antifluorite Li5FeO4
functional: ML-HSE06, on the structure from r2SCAN
electronic contribution to the relative permittivity at the HSE06 level: 3.02

Li4Al3Ge3O12Cl sodalite
functional: ML-r²SCAN
high-frequency dielectric constant: 2.51

CuHPO3·2H2O (space group P212121)
functional: ML-r2SCAN and HSE06
high-frequency dielectric constant: 2.56

hexagonal Ge3Pb2S9 (space group P6_3mc)
functional: ML-HSEsol
high-frequency dielectric constant: 6.21

Ba2TmVS6 (space group P21/c)
functional: ML-r²SCAN
high-frequency dielectric constant: 11.3

monoclinic C23H28N2O5 (space group C2)
functional: ML-HSE
high-frequency dielectric constant: 2.60

trigonal CsNaPbF6 (space group P312)
functional: ML-r²SCAN
clamped-ion permittivity ε_∞ computed with the r2SCAN functional: 1.99

rhombohedral Ca4ZrSiSn2O12 (space group R3)
functional: ML-r²SCAN
clamped-ion permittivity ε_∞ computed with the r2SCAN functional: 3.83

Al9O12(AsO4) (space group P3)
functional: ML-r²SCAN
high-frequency dielectric constant: 3.01

Rb4Fe2O5 (space group P21/c)
functional: ML-HSE
high-frequency dielectric constant: 3.10

monoclinic CrO(PO4) (space group Cc)
functional: ML-r2SCAN+U and HSE06
high-frequency dielectric constant: 3.46

monoclinic Sc3Bi5I4Br4O8 (space group P2)
functional: ML-r²SCAN
clamped-ion permittivity ε_∞ computed with the r2SCAN functional: 5.49